Machine-learning estimates, not calculations

Crystal, Method, Separation work [J/m2]
cubic GaAs(110) grown on half-Heusler ThNiSn(110), ML-predicted r2SCAN+rVV10, 1.58